# Properties predicted by machine learning (not first-principles results)

formula; symmetry; system; functional; migration barrier [eV]
FeCa2TeO6; P-1; migration of the Te vacancy, ion charge: 2, path: the easiest; ML-HSE06 on a learned potential's paths; 2.5
GaLaO3; Pnma; migration of the La vacancy, ion charge: 3, path: the easiest; ML-HSE06 on a learned potential's paths; 3.5
In6Ti5; Cmmm; migration of the In vacancy, path: the easiest; ML-r2SCAN on a learned potential's paths; 0.6
YBiB2O6; Pmn2_1; migration of the Bi vacancy, ion charge: 2, path: the easiest; ML-HSE06 on a learned potential's paths; 2.6
C21H17NO; P21; N migration by the vacancy mechanism, charge: 2, path: the easiest; ML-r2SCAN on a learned potential's paths; 1.4
Co2OF3; Imma; migration of the F vacancy, ion charge: -1, path: the easiest; ML-HSE06 on a learned potential's paths; 0.5
Np2H4S; R-3m; interstitial Np diffusion, ion charge: 2, path: the easiest; ML-HSE06 on a learned potential's paths; 1.6
FeK4Te3; C2/c; migration of the K vacancy, ion charge: 2, path: the easiest; ML-r2SCAN+rVV10 on a learned potential's paths; 0.4
La2O3; P-421c; La migration by the vacancy mechanism, charge: 3, path: the easiest; ML-r2SCAN on a learned potential's paths; 1.8
NbGaO4; C2/m; migration of the O vacancy, ion charge: -2, path: the easiest; ML-HSE06 on a learned potential's paths; 0.8
Na4CdSi2Se6; C2; Se migration by the vacancy mechanism, charge: -2, path: the easiest; ML-r2SCAN+rVV10 on a learned potential's paths; 0.9
Be2Ba2OS2F2; I4/mmm; migration of the F vacancy, ion charge: -1, path: the easiest; ML-HSE06 on a learned potential's paths; 0.9
AlZn; P2_13; interstitial Al diffusion, path: the easiest; ML-r2SCAN on a learned potential's paths; 0.1
FeMn2Nb3Si3; Amm2; interstitial Si diffusion, path: the easiest; ML-r2SCAN on a learned potential's paths; 1.3
Ca3LaC2N4F5; Cm; migration of the Ca vacancy, ion charge: 2, path: the easiest; ML-r2SCAN on a learned potential's paths; 0.9
Si2As2O7; Fdd2; migration of the O vacancy, ion charge: -2, path: the easiest; ML-r2SCAN on a learned potential's paths; 0.7
Ti2MgS5; Cmcm; migration of the Mg vacancy, ion charge: 2, path: the easiest; ML-r2SCAN on a learned potential's paths; 0.8
IrCu6O12; R-3; migration of the O vacancy, ion charge: -2, path: the easiest; ML-HSE06 on a learned potential's paths; 1.0
PdMo3; Pm-3n; interstitial Mo diffusion, path: the easiest; ML-r2SCAN on a learned potential's paths; 0.4
Ag2HgSiS4; Pmn21; Ag migration by the interstitial mechanism, charge: 1, path: the easiest; ML-r2SCAN on a learned potential's paths; 0.2
GaCuO2; R-3m; migration of the Cu vacancy, ion charge: 1, path: the easiest; ML-r2SCAN on a learned potential's paths; 1.0
LaRuPO; P4/nmm; O migration by the interstitial mechanism, path: the easiest; ML-r2SCAN on a learned potential's paths; 0.8
YF2; Fddd; migration of the F vacancy, path: the easiest; ML-r2SCAN on a learned potential's paths; 0.9
FeMn; Pmma; migration of the Mn vacancy, path: the easiest; ML-r2SCAN on a learned potential's paths; 0.9
C12H20Cl2ORuS; P-1; S migration by the vacancy mechanism, charge: 1, path: the easiest; ML-r2SCAN on a learned potential's paths; 1.6
Ca9Sr3Si5Ge15; Pm; interstitial Ge diffusion, path: the easiest; ML-r2SCAN on a learned potential's paths; 0.5
TiGe7O16; Immm; O migration by the vacancy mechanism, charge: -2, path: the easiest; ML-r2SCAN on a learned potential's paths; 1.5
VAg3Te4; P-43m; migration of the Ag vacancy, ion charge: 2, path: the easiest; ML-HSE06 on a learned potential's paths; 0.6
Y2Ba3O5Se; P4/mmm; interstitial Ba diffusion, ion charge: 2, path: the easiest; ML-HSE06 on a learned potential's paths; 0.3
TiHf2N; Immm; interstitial N diffusion, path: the easiest; ML-r2SCAN on a learned potential's paths; 1.9
Zr8SbN7; Fm-3m; migration of the N vacancy, path: the easiest; ML-r2SCAN on a learned potential's paths; 2.6
MgZn4Se5; R3m; Zn migration by the vacancy mechanism, charge: 2, path: the easiest; ML-r2SCAN on a learned potential's paths; 1.1